Task: estimate the ML-r2SCAN+rVV10 result for Ag<sub>3</sub>Br<sub>14</sub>K<sub>2</sub>PtTl in P1.
Answer: electron band mass 1.7 mₑ